Within ML-r²SCAN and r²SCAN+rVV10, KLi2AsSe4 in P-4 is found to have an ε∞ of 4.83.
Within ML-HSE, SrBi4Si3O13 in P6_3 is found to have a predicted band gap Eg of 4.85 eV.